Machine-learning estimates, not calculations

* tetragonal TiAl(001) with a CsCl-type LiTl(110) overlayer: ML-r2SCAN+rVV10 work of separation 2.6 J/m²
* P63/mmc Be(0001) on I-42d CdSiAs2(101): ML-r2SCAN+rVV10 (remark: this method failed a lab check: work of separation) work of separation 0.7 J/m²
* tetragonal NbP(101) with a tetragonal WSi2(110) overlayer: ML-r2SCAN+rVV10 work of separation 3.3 J/m²
* rhombohedral LaCuO2(01-12) with a hexagonal CuS(0001) overlayer: ML-r2SCAN+rVV10 (remark: this method failed a lab check: work of separation) work of separation 0.9 J/m²
* Fe(110)/Al-ended V2AlC(0001) stack: ML-r2SCAN+rVV10 (remark: this method has passed no lab check, and failed one on pairs that react) work of separation 4.1 J/m²
* Fm-3m Rb2O(110) on P41212 SiO2(100): ML-r2SCAN+rVV10 work of separation 3.6 J/m²
* FeB-type ZrGe(110) with a hexagonal NbN(10-12) overlayer: ML-r2SCAN+rVV10 work of separation 2.7 J/m²
* tetragonal La2O2Te(103) with a tetragonal Mo3B2(110) overlayer: ML-r2SCAN+rVV10 (remark: this method failed a lab check: work of separation) work of separation 1.6 J/m²
* fcc Rh(100) with an orthorhombic FeAl3Si2(001) overlayer: ML-r2SCAN+rVV10 work of separation 5.4 J/m²
* tetragonal AlInAs2(100) [zincblende (110)] with a WC-type ZrTe(10-11) overlayer: ML-r2SCAN+rVV10 (remark: this method failed a lab check: work of separation) work of separation 1.6 J/m²
* trigonal Ti2O(01-11) with a β-Mo2N(100) overlayer: ML-r2SCAN+rVV10 work of separation 3.7 J/m²
* orthorhombic LaRh(111) with a hexagonal Zr3Al3C5(0001) overlayer: ML-r2SCAN+rVV10 work of separation 2.4 J/m²
* tetragonal Na2HgO2(110) with a hexagonal Ru(0001) overlayer: ML-r2SCAN+rVV10 (remark: this method failed a lab check: work of separation) work of separation 2.4 J/m²
* hexagonal BaAgP(0001) with a face-centered cubic Ag(111) overlayer: ML-r2SCAN+rVV10 (remark: this method failed a lab check: work of separation) work of separation 0.7 J/m²
* I4/mmm HfH2(101) on I-42m Ag2BaGeS4(001): ML-r2SCAN+rVV10 (remark: this method failed a lab check: work of separation) work of separation 1.1 J/m²
* Be(0001)/Ni2Si(101) stack: ML-r2SCAN+rVV10 (remark: this method has passed no lab check, and failed one on pairs that react) work of separation 3.4 J/m²